Estimates, from a fitted model

# ML-estimated polycrystalline bulk modulus [GPa]; ML-estimated atomic volume [Å^3]
BaCe0.6Y0.4O2.925 is 106 16.8
Li5PrNi2As12O24 is 47.6 14.0